Task: estimate the ML-DFT-r2SCAN result for the TaV2–β-Ga2O3(001) interface.
Answer: interface energy -1.16 J/m²

Task: estimate the ML-DFT-r2SCAN result for the Ru–GaN(10-10) interface.
Answer: interface energy 2.88 J/m²